Surrogate-model predictions

At the estimated HSE06 level, Lu on Sr's site next to S on O's site in tetragonal SrTiO3 shows a binding energy (positive if they attract) (Lu_Sr(+1) + S_O(+4) → Lu_Sr–S_O(+5)) of 0.05 eV. According to ML-predicted r2SCAN, Mn migration by the vacancy mechanism in TiO2 (space group P42/mnm) (rutile, on Ti's site, paired with a vacancy of Ti, charge -1) has a migration energy of 2 eV. According to ML-predicted HSE06, Ta on Hf's site next to interstitial Li in monoclinic HfO2 (remark: shallow levels aren't counted) has a transition level above valence band (0/-1) of 5.58 eV. According to estimated HSE06, a Se_Si substitution next to a Fe atom at an interstitial site in diamond cubic Si (space group Fd-3m) (remark: shallow levels aren't counted) has a ε(+2/+1) referenced to the valence band edge of 0.47 eV. According to ML-estimated HSE06, Br on Ge's site next to F on Ge's site in zinc-blende SiGe (space group F-43m) (an ordered alloy) (remark: shallow levels aren't counted) has a +1/0 level, VBM-referenced of 0.68 eV. At the ML-predicted HSE06 level, the first-neighbour pair formed by Mg occupying one Si site and Na on the Si sublattice in β-Si3N4 shows a binding energy of the complex formed via Mg_Si(-2) + Na_Si(-1) → Mg_Si–Na_Si(-3) of -0.3 eV. At the ML-predicted HSE06 level, Ba on Mg's site next to N on O's site in B1 MgO shows a binding energy associated with Ba_Mg(0) + N_O(0) → Ba_Mg–N_O(0) of 0.32 eV. According to estimated HSE06, the first-neighbour pair formed by a single As atom replacing N and an interstitial Na atom in wurtzite AlN has a binding energy (positive if they attract) (between neutral defects) of 0.22 eV. At the surrogate HSE06 level, a nearest-neighbor pair of an extra, interstitial fluorine atom and an extra, interstitial copper atom in α-quartz SiO2 (space group P3221) shows a binding energy for E_F pinned at mid-gap of 1.45 eV. At the estimated HSE06 level, a La_Al substitution paired with interstitial Cu in zinc-blende AlAs (space group F-43m) shows a E_B (neutral) of 0.23 eV. According to estimated HSE06, the nearest-neighbour pair of Ag at a site normally held by Ga and Zn at a site normally held by Ga in wurtzite GaN has a binding energy (positive if they attract) (Ag_Ga(0) + Zn_Ga(-1) → Ag_Ga–Zn_Ga(-1)) of 0.23 eV. According to ML-estimated HSE06, a complex of the Sr_In substitutional defect and the In vacancy at nearest-neighbour separation in In0.5Ga0.5As, with In and Ga in alternate (001) planes (the real alloy is mostly random) (remark: shallow levels aren't counted) has a -1/-2 thermodynamic level (from VBM) of 0.46 eV. According to ML-predicted HSE06, Fe substituting for Ce paired with one Ni atom in place of a host Ce atom at nearest-neighbour distance in ceria (CeO2) (space group Fm-3m) has a reaction energy gain for Fe_Ce(-1) + Ni_Ce(-2) → Fe_Ce–Ni_Ce(-3) of 0.1 eV. At the ML-HSE06 level, a complex of In at a Sc site and Nb substituting for Sc in cubic Sc2O3 shows a stabilization energy of the pair in In_Sc(0) + Nb_Sc(0) → In_Sc–Nb_Sc(0) of 0.09 eV. According to ML-predicted HSE06, W at a site normally held by Si in the first coordination shell of C occupying one Si site in 4H-SiC has a binding energy (positive if they attract) (between neutral defects) of 0.32 eV. According to surrogate HSE06, a complex of Fe at an interstitial site and a single Sn atom replacing Zn at nearest-neighbour separation in cubic ZnSe has an energy released by the reaction Sn_Zn(+2) + Fe_i(0) → Sn_Zn–Fe_i(+2) of 0.14 eV.